Values estimated by a neural network.

According to ML-r²SCAN, Sn2Rh2TiLi (Pm, No. 6) has an energy separation between the two lowest conduction bands of 0.10 eV.